BaY6Ge3As4Rh12 (P-6m2) by ML-DFT-r2SCAN → reflectance at the dip minimum 44.4 %
O2Ni3ZnSi4 (P4/mmm, no. 123) by ML-DFT-r2SCAN → reflectance at the dip minimum 42.9 %